1. Sr2AsO3N (No. 62), oxygen-site vacancy: ML-hybrid DFT (HSE06) (remark: further charges may be stable) trap level Et − Ev (1+/0) 1.36 eV
2. Zn2GeS4 (No. 62), germanium on the zinc site: ML-hybrid DFT (HSE06) (remark: further charges may be stable) trap level Et − Ev (1+/0) 1.42 eV
3. Li3LuZn3B18N20 (No. 14), nitrogen-site sulfur: ML-r2SCAN with HSE06 band edges (remark: further charges may be stable) trap level Et − Ev (1+/0) 1.73 eV
4. Rb2AuP (No. 63), rubidium-site barium: ML-hybrid DFT (HSE06) (remark: further charges may be stable) trap level Et − Ev (1+/0) 1.47 eV
5. Ra2Ga2SiSb2 (No. 122), silicon-site nitrogen: ML-r2SCAN with HSE06 band edges (remark: further charges may be stable) trap level Et − Ev (1+/0) 0.36 eV
6. Mg4ZrN4 (No. 2), zirconium-site aluminum: ML-hybrid DFT (HSE06) (remark: further charges may be stable) trap level Et − Ev (1+/0) 0.38 eV
7. BaHf2O5 (C2/m), Nb on Hf's site: ML-r2SCAN with HSE06 band edges (remark: further charges may be stable) trap level Et − Ev (1+/0) 3.66 eV
8. Na3Tm2InSe6 (C2/m), Ag on Na's site: ML-hybrid DFT (HSE06) (remark: further charges may be stable; 4f levels left out) trap level Et − Ev (1+/0) 0.26 eV
9. GaAl3N4 (No. 31), nitrogen-site silicon: ML-hybrid DFT (HSE06) (remark: further charges may be stable) trap level Et − Ev (1+/0) 2.08 eV
10. K2O (No. 224), rhodium at an interstitial site: ML-r2SCAN with HSE06 band edges (remark: further charges may be stable) trap level Et − Ev (1+/0) 1.82 eV
11. CoC6N6H3 (P-31m), N vacancy: ML-r2SCAN with HSE06 band edges (remark: further charges may be stable) trap level Et − Ev (1+/0) 2.43 eV
12. orthorhombic SrF2, fluorine-site carbon: ML-hybrid DFT (HSE06) (remark: further charges may be stable) trap level Et − Ev (1+/0) 3.98 eV